Surrogate-model predictions

We ran surrogate r²SCAN+rVV10 on F-43m ZnSe(100) on P-3m1 CaMg2Bi2(0001) and found that its work of separation is 0.86 J/m2.
We ran surrogate r²SCAN+rVV10 on Pm-3m Cu3Au(110) on Pm-3m YbIn(111) and found that its work of separation is 2.55 J/m2.
When Pm-3m LuMg(100) on Pna21 ZnSiN2(010) is calculated with surrogate r²SCAN+rVV10 (remark: this method failed a lab check: work of separation), the work of separation is 3.64 J/m2.
We ran surrogate r²SCAN+rVV10 on the MnIr(110)/TaO2(110) interface and found that its work of separation is 2.17 J/m2.
When the MoN(11-20)/Pd4S(100) interface is calculated with surrogate r²SCAN+rVV10, the work of separation is 3.6 J/m2.
We ran surrogate r²SCAN+rVV10 on Pm-3m VRh3(100) on P63/mmc Ta2AlC(0001) and found that its work of separation is 6.23 J/m2.
We ran surrogate r²SCAN+rVV10 on the NdHg(111)/Na3Sb(0001) interface (remark: this method failed a lab check: work of separation) and found that its work of separation is 1.15 J/m2.
When the β-W(111)/TaTe2(20-1) interface is calculated with surrogate r²SCAN+rVV10, the work of separation is 2.41 J/m2.
We ran surrogate r²SCAN+rVV10 on the RuP2(101)/cubic CdSe(110) interface and found that its work of separation is 0.98 J/m2.
When the LaPt2(111)/AlF3(0001) interface is calculated with surrogate r²SCAN+rVV10 (remark: this method failed a lab check: work of separation), the work of separation is 2.13 J/m2.
When the Hf3Te2(001)/Ba4As2O(001) interface is calculated with surrogate r²SCAN+rVV10 (remark: this method failed a lab check: work of separation), the work of separation is 0.5 J/m2.
When the CoPt(001)/Ca3PN(100) interface is calculated with surrogate r²SCAN+rVV10 (remark: this method failed a lab check: work of separation), the work of separation is 2.27 J/m2.